| crystal | symmetry | theory | predicted energy gap [eV] |
|---|---|---|---|
| As2Ir2ScY | Pm, #6 | ML-HSE06 | 0.00 |
| AlC6Mg2N12P | Pmn21, #31 | ML-HSE06+D3 | 4.66 |
| BaInPt2 | Pbcm, #57 | ML-HSE06 | 0.00 |
| Rb2B2OV4 | Pbcn | ML-HSE06 | 0.00 |
| Cd3Se4TeZn2 | C2, #5 | ML-GW (G0W0 from r²SCAN) | 1.87 |
| Ba3O9PaV2 | Cm, #8 | ML-HSE06 | 1.88 |
| Ba5Mo5S16 | Pm, #6 | ML-HSE06 | 1.37 |
| Sc2Ag3SnSe2S6 | C2 | ML-HSE06 | 0.00 |
| AsBaOY | R-3m, #166 | ML-GW (G0W0 from r²SCAN) | 1.58 |
| Au2CaHgS2Se2 | C2, #5 | ML-HSE06+D3 | 1.39 |
| In4Li14RaSi7Te35Zn7 | C2, #5 | ML-DD-RSH-CAM with spin-orbit coupling | 2.27 |
| LiSiB6 | Cmce | ML-DD-r²SCANH | 2.67 |
| Ba2F8H30O6Se24 | P-1, #2 | ML-HSE06 | 1.45 |
| GeInTe2 | R3m, #160 | ML-HSE06 | 0.00 |
| C5Cl2La4 | C2/m, #12 | ML-HSE06 | 0.00 |
| CdInYS4 | I-4 | ML-HSE06 | 3.00 |
| Cu6NaO8 | Fm-3m, #225 | ML-HSE06 | 0.00 |
| AsGa3In2O10 | P-3, #147 | ML-HSE06 | 3.16 |
| I6Na2Pt | R-3, #148 | ML-HSE06 | 1.85 |
| Mo3Sb4Se4V | P-6m2, #187 | ML-HSE06 | 0.35 |
| CrO9SeTiV | P21, #4 | ML-HSE06 | 2.77 |
| Fr2O12SiTe3 | P4332, #212 | ML-HSE06 | 2.46 |
| CdSc4Te7 | P-3m1, #164 | ML-evGW0 | 1.02 |
| CrI6Sc | P-31m, #162 | ML-HSE06 | 1.91 |
| CaIn4RbSSe8 | P212121, #19 | ML-HSE06 | 1.27 |
| YFeN2 | Pna21 | ML-DD-r²SCANH with spin-orbit coupling | 2.44 |
| Ca2AgSb | P4/ncc | ML-G0W0 with spin-orbit coupling | 0.31 |
| As2Li13Sb5Ti2 | P-3m1, #164 | ML-HSEsol | 0.58 |
| BiF6Fr2K | Fm-3m, #225 | ML-HSE06 | 6.19 |
| AgAsBr5Se2Y | P21, #4 | ML-HSE06 | 2.04 |
| HgNa2Te5 | Cmcm, #63 | ML-HSE06 | 0.16 |
| GaO72W6Y35 | P1, #1 | ML-HSE06 | 4.43 |